Machine-learning estimates, not calculations

KBr (100) covered by Ta$_2$Se$_3$ (10-1) | estimated r²SCAN+rVV10 (remark: this method failed a lab check: work of separation) | work of separation (WoS): 0.3 J/m2
Fm-3m PbSe(100) on F-43m SiC(110) | estimated r²SCAN+rVV10 | work of separation (WoS): 1.6 J/m2
Pm-3m ThRh3(110) on P4mm PbTiO3(100) | estimated r²SCAN+rVV10 (remark: this method failed a lab check: work of separation) | work of separation (WoS): 2.4 J/m2
Pnma TiSi(001) on P-3m1 SnS2(0001) | estimated r²SCAN+rVV10 (remark: this method failed a lab check: work of separation) | work of separation (WoS): 1.8 J/m2
CaZn$_2$P$_2$ (0001) covered by TaVO$_5$ (010) | estimated r²SCAN+rVV10 | work of separation (WoS): 0.6 J/m2
Pt$_3$Ge (112) covered by Ti$_2$AlC (0001) | estimated r²SCAN+rVV10 | work of separation (WoS): 5.2 J/m2
Ir$_2$Si (001) covered by NiB (010) | estimated r²SCAN+rVV10 | work of separation (WoS): 3.2 J/m2
PtO$_2$ (010) covered by LaSb (100) | estimated r²SCAN+rVV10 (remark: this method failed a lab check: work of separation) | work of separation (WoS): 3.8 J/m2
tetragonal HfO$_2$ (001) covered by BaTe (100) | estimated r²SCAN+rVV10 | work of separation (WoS): 0.9 J/m2
ZnSb (100) covered by Co$_2$MnGa (100) | estimated r²SCAN+rVV10 (remark: this method failed a lab check: work of separation) | work of separation (WoS): 2.5 J/m2
LaSe (100) covered by TaAs (001) | estimated r²SCAN+rVV10 | work of separation (WoS): 2.1 J/m2
P21/m Nb2Se3(10-1) on Fd-3m LiZn(110) | estimated r²SCAN+rVV10 | work of separation (WoS): 1.1 J/m2
C2/m Sr2Ru3O10(10-1) on P4/mmm FePd(001) | estimated r²SCAN+rVV10 | work of separation (WoS): 5.1 J/m2
Ni$_3$Se$_2$ (10-11) covered by Ti$_3$AlC (100) | estimated r²SCAN+rVV10 | work of separation (WoS): 3.2 J/m2
Pm-3n Nb3Pt(110) on P63/mmc Zn(10-10) | estimated r²SCAN+rVV10 | work of separation (WoS): 3.6 J/m2
TaSi$_2$ (10-10) covered by 1T'-MoTe$_2$ (001) | estimated r²SCAN+rVV10 | work of separation (WoS): 1.4 J/m2
Ibam Ti6Ge5(010) on P6222 CrSi2(10-10) | estimated r²SCAN+rVV10 (remark: this method failed a lab check: work of separation) | work of separation (WoS): 3.7 J/m2
Pm-3m ScPd3(100) on Pca21 Bi2MoO6(100) | estimated r²SCAN+rVV10 (remark: this method failed a lab check: work of separation) | work of separation (WoS): 2 J/m2
Ca (111) covered by Cu (100) | estimated r²SCAN+rVV10 | work of separation (WoS): 2.2 J/m2
ZrN (100) covered by V$_3$Si (110) | estimated r²SCAN+rVV10 | work of separation (WoS): 3.4 J/m2
Cmc21 Mg2PN3(100) on C2/c SnNb2O6(100) | estimated r²SCAN+rVV10 | work of separation (WoS): 1.1 J/m2
PdAs$_2$ (110) covered by YSe (100) | estimated r²SCAN+rVV10 | work of separation (WoS): 1.7 J/m2
K$_2$PtS$_2$ (001) covered by VTc (110) | estimated r²SCAN+rVV10 (remark: this method failed a lab check: work of separation) | work of separation (WoS): 0.5 J/m2
Nb$_3$S$_4$ (10-10) covered by Sn (100) | estimated r²SCAN+rVV10 | work of separation (WoS): 1.5 J/m2